Rough figures, taken from calculations and perturbed at random

At the approximate HSE06 level, a single O vacancy and the Sc_Ti substitutional defect side by side in antiferrodistortive SrTiO3 (remark: sensitive to the host's soft mode; the perfect host can distort, which the reference lacks) shows a binding energy in the neutral charge state of 3.07 eV.
According to approximate r2SCAN, migration of interstitial He in SnO2 (space group P42/mnm) (rutile, charge 0) has a migration energy (along [0 0 1]) of 0.15 eV.
According to approximate HSE06, Se migration by the vacancy mechanism in C (space group Fd-3m) (diamond-cubic, on C's site, paired with a vacancy of C, charge 0) (remark: r2SCAN's barrier changed by +0.40 eV from the smaller supercell to the larger, so it may not be converged in the cell's size; The program warned of excitonic_instability at the lowest form or on the highest hop, so an electronic state may not be the lowest; At the highest saddle the closed shell isn't the lowest electronic state) has a kinetic barrier to long-range diffusion (in all three dimensions) of 9.39 eV.
At the approximate r2SCAN level, the Zr interstitial carrying total charge 0 in zinc-blende GaP (unpaired electrons: 2) shows a migration barrier (in all three dimensions) of 1.72 eV.
At the approximate HSE06 level, Al substituting for Si and the As_Si substitutional defect side by side in silicon shows a binding energy for E_F pinned at mid-gap of 0.84 eV.
According to approximate HSE06, the V_In-V_P pair in ZB InP has a 0/-2 ionization level above the VBM of 0.8 eV.
At the approximate r2SCAN level, K on interstitial sites in charge state +1 in Si3N4 (space group P63/m) (β-phase) shows a migration barrier (along [0 0 1]) of 0.11 eV.
At the approximate HSE06 level, a nearest-neighbor pair of the gallium vacancy and nitrogen replacing an oxygen atom in InGaZnO4 (space group P2/m) (an ordered alloy) (remark: the host may rearrange around N_O–v_Ga(+2); the host may rearrange around N_O(+2); the host may rearrange around v_Ga(0); v_Ga can rearrange into a lower defect) shows a binding energy of the pair in charge state +2 of 5.85 eV.
According to approximate HSE06, As on N's site next to Ca on Ga's site in hexagonal GaN (remark: As_N–Ca_Ga can rearrange into a lower defect) has a +1/0 level relative to the VBM of 0.68 eV.
According to approximate HSE06, the Sc_Zr-Si_Zr pair in monoclinic ZrO2 (remark: some electrons of Sc_Zr–Si_Zr(-2) may be the host's own) has a -1/-2 ionization level above the VBM of 4.97 eV.
At the approximate HSE06 level, copper in place of one zinc atom paired with a lithium interstitial in wurtzite ZnO (space group P63mc) shows a location of ε(+1/0) above the valence band edge of 1.58 eV.
At the approximate HSE06 level, a vacancy left by a missing Ge atom as a nearest neighbour of Si at a site normally held by Ge in argutite (GeO2) (remark: Si_Ge–v_Ge(+2) can rearrange into a lower defect; Si_Ge–v_Ge can rearrange into a lower defect; v_Ge(0) can rearrange into a lower defect; the host may rearrange around v_Ge(0); v_Ge can rearrange into a lower defect) shows a pair binding energy for a Fermi level at the valence band's top of 0.35 eV.
According to approximate HSE06, a lithium atom at an interstitial site beside a germanium vacancy in diamond-cubic Ge (space group Fd-3m) (remark: the atom fills the vacancy) has a reaction energy gain for v_Ge(-4) + Li_i(+1) → v_Ge–Li_i(-3) of 1.29 eV.
According to approximate r2SCAN, N hopping via vacancies in ZnS (space group F-43m) (zinc-blende, on S's site, paired with a vacancy of S, charge +1) has a migration enthalpy (in all three dimensions) of 2.32 eV.
According to approximate HSE06, an empty Mg lattice site as a nearest neighbour of a single Mg vacancy in periclase (MgO) has a binding energy (attraction positive) for v_Mg(-1) + v_Mg(-1) → v_Mg–v_Mg(-2) of 0.64 eV.
According to approximate HSE06, N substituting for O next to N in place of one O atom in zircon, ZrSiO4 has an energy released by the reaction N_O(0) + N_O(0) → N_O–N_O(0) of 1.46 eV.